{"compound": "AlxGa1−xAs (x = 0.375)–Al0.75Ga0.25As0.5625Sb0.4375 heterointerface on a (110) ZnS0.0625Se0.8125Te0.125 substrate", "method": "ML-HSE06+SOC", "remark": "this method failed a lab check", "conduction band discontinuity ΔEc (positive if higher in Al0.75Ga0.25As0.5625Sb0.4375) [eV]": -0.12}
{"compound": "In0.125Al0.0625Ga0.8125As–In0.5Al0.5As0.25P0.75 heterointerface on a (001) GaSb substrate", "method": "ML-HSE06+SOC", "remark": "this method failed a lab check", "conduction band discontinuity ΔEc (positive if higher in In0.5Al0.5As0.25P0.75) [eV]": 0.63}
{"compound": "AlP0.25Sb0.75/AlSb on GaAs0.125Sb0.875(001)", "method": "ML-HSE06+SOC", "remark": "this method failed a lab check", "conduction band discontinuity ΔEc (positive if higher in AlSb) [eV]": 0.25}
{"compound": "InxGa1−xP (x = 0.3125)–In0.0625Al0.3125Ga0.625As heterointerface on a (001) GaAs substrate", "method": "ML-HSE06+SOC", "remark": "this method failed a lab check", "conduction band discontinuity ΔEc (positive if higher in In0.0625Al0.3125Ga0.625As) [eV]": -0.06}